# Estimates from a network trained on simulations for real and hypothetical materials

ML-r2SCAN meta-GGA run on Sc (P63/mmc), dilute Cu solute finished: impurity solution energy relative to its pure element = 0.23 eV
ML-r2SCAN meta-GGA run on Ca5 O6 Sr1 (C2/m) finished: effective mass of a hole (m*h) = 1.56 m0
ML-r2SCAN meta-GGA run on Ta₃Ni/a-Al₂O₃ (remark: a learned potential made the glass) finished: ideal work of separation with unrelaxed surfaces = 2.81 J/m2
ML-r2SCAN meta-GGA run on crystalline scandium/a-Al₂O₃ (remark: a learned potential made the glass) finished: ideal work of separation with unrelaxed surfaces = 4.69 J/m2